Surrogate-model predictions.

compound; symmetry; case; method; formation energy of a close antisite pair [eV]
ErOF; P4/nmm; F–O antisite pair, charge: 0; ML-r²SCAN; 0.4
Ca3Mg3Ag8As8; R-3m; As and Ag on each other's sites, charge: 0; ML-r²SCAN; 1.1
Ce5Ni2; C2/c; Ni–Ce antisite pair, charge: 0; ML-r²SCAN; 2.3
LiUO3Br; Imma; Br–Li antisite pair, charge: 0; ML-r2SCAN+rVV10; 3.2
Pt4Ge; P4/mbm; Pt–Ge antisite pair, charge: 0; ML-r²SCAN; 1.4
Rb2Ba2SbP; Cmm2; Sb–Rb antisite pair, charge: 0; ML-r2SCAN+rVV10; 2.8
CaFe3Ir4O12; Im-3; Fe–Ir antisite pair, charge: 0; ML-r²SCAN; 0.8
Th6ZrTiNi8; C2/m; Ni–Th antisite pair, charge: 0; ML-r²SCAN; 3.1